Estimates for ideal, clean interfaces

| crystal | method | remark | ideal work of separation [J/m^2] |
|---|---|---|---|
| bismuth(01-12) (R-3m) with a Nb5N6(10-10) (P63/mcm) overlayer | ML-r2SCAN+rVV10 | - | 1.88 |
| LuMg(111) (Pm-3m) with a Nb3B4(001) (Immm) overlayer | ML-r2SCAN+rVV10 | - | 3.23 |
| copper(I) chloride (100) (F-43m) with a lanthanum oxide (01-11) (P-3m1) overlayer | ML-r2SCAN+rVV10 | - | 0.84 |
| IrGe4(0001) (P3121) with a beryllium(0001) (P63/mmc) overlayer | ML-r2SCAN+rVV10 | - | 2.72 |
| Hg3S2Cl2(100) (I213) with a terbium arsenide (100) (Fm-3m) overlayer | ML-r2SCAN+rVV10 | this method failed a lab check: work of separation | 1.02 |
| potassium hexafluorosilicate (110) (Fm-3m) with a magnesium(0001) (P63/mmc) overlayer | ML-r2SCAN+rVV10 | this method failed a lab check: work of separation | 0.24 |
| MgB9N(0001) (R-3m) with a TaIr3(111) (Pm-3m) overlayer | ML-r2SCAN+rVV10 | this method failed a lab check: work of separation | 5.47 |
| cesium tellurium chloride (110) (Fm-3m) with a Hf2Te(100) (C2/m) overlayer | ML-r2SCAN+rVV10 | this method failed a lab check: work of separation | 1.08 |
| disilicon dinitride oxide (010) (Cmc21) with an aluminum tantalate (010) (Pbcn) overlayer | ML-r2SCAN+rVV10 | - | 2.94 |
| palladium(110) (Fm-3m) with a tantalum tetratelluride (100) (P4/mcc) overlayer | ML-r2SCAN+rVV10 | - | 2.42 |
| tungsten diselenide (0001) (P63/mmc) with a Mo3Ga(110) (Pm-3n) overlayer | ML-r2SCAN+rVV10 | this method failed a lab check: work of separation | 1.25 |
| Rb2Se3(110) (Cmc21) with a bismuth(0001) (R-3m) overlayer | ML-r2SCAN+rVV10 | this method failed a lab check: work of separation | 0.25 |
| lithium(110) (Im-3m) with a Nb5Ge3(101) (I4/mcm) overlayer | ML-r2SCAN+rVV10 | - | 2 |
| TmAu(110) (Pm-3m) with a hafnium monosilicide (210) (Pnma) overlayer | ML-r2SCAN+rVV10 | - | 2.44 |
| lithium iodide (110) (Fm-3m) with a BaNbO3(110) (Pm-3m) overlayer | ML-r2SCAN+rVV10 | this method failed a lab check: work of separation | 1.32 |
| thulium oxysulfide (0001) (P-3m1) with an ytterbium(100) (Fm-3m) overlayer | ML-r2SCAN+rVV10 | this method failed a lab check: work of separation | 1.78 |
| argon(110) (Fm-3m) with a barium titanate (100) (P4mm) overlayer | ML-r2SCAN+rVV10 | - | 0.18 |
| InGaAs2(100) (P-4m2) [zincblende (110)] with an AgLaOS(102) (P4/nmm) overlayer | ML-r2SCAN+rVV10 | - | 0.78 |
| silica(101) (P41212) with a niobium monoboride (001) (Cmcm) overlayer | ML-r2SCAN+rVV10 | this method failed a lab check: work of separation | 2.53 |
| calcium cyanamide (01-12) (R-3m) with a SrCaSn(100) (Pnma) overlayer | ML-r2SCAN+rVV10 | - | 0.7 |
| Fe(110) on TiAl-ended Ti3AlC(111) (antiperovskite structure) | ML-r2SCAN+rVV10 | this method has passed no lab check, and failed one on pairs that react | 4.76 |
| copper indium diselenide (101) (I-42d) with a zirconium monotelluride (11-20) (P-6m2) overlayer | ML-r2SCAN+rVV10 | this method failed a lab check: work of separation | 1.24 |
| RbTmO2(10-14) (R-3m) with a pentamolybdenum trisilicide (110) (I4/mcm) overlayer | ML-r2SCAN+rVV10 | this method failed a lab check: work of separation | 1.46 |
| carbon(100) (Fd-3m) with a LiTa3O8(110) (C2/c) overlayer | ML-r2SCAN+rVV10 | - | 0.91 |
| AlInAs2(100) (P-4m2) [zincblende (110)] with a Cu2CdSiTe4(110) (I-42m) overlayer | ML-r2SCAN+rVV10 | - | 0.8 |
| copper(111)–gallium nitride (11−20) (wurtzite structure) interface | ML-r2SCAN+rVV10 | this method failed its lab check | 1.77 |
| Pbam Ru5Si3(010) on Cmc21 Bi2GeO5(110) | ML-r2SCAN+rVV10 | this method failed a lab check: work of separation | 2 |
| Fddd TiSi2(010) on Pnma BaBr2(001) | ML-r2SCAN+rVV10 | this method failed a lab check: work of separation | 0.8 |
| lithium bromide (110) (Fm-3m) with a Zr2InN(0001) (P63/mmc) overlayer | ML-r2SCAN+rVV10 | this method failed a lab check: work of separation | 0.76 |
| TiRe(100) (Pm-3m) with a V3Ge(100) (Pm-3n) overlayer | ML-r2SCAN+rVV10 | - | 5.76 |
| P-43m Cu3VSe4(100) on I-4 Cu2ZnSnS4(001) | ML-r2SCAN+rVV10 | - | 1.27 |
| RbErO2(0001) (R-3m) with a dimolybdenum carbide (101) (Pbcn) overlayer | ML-r2SCAN+rVV10 | this method failed a lab check: work of separation | 0.53 |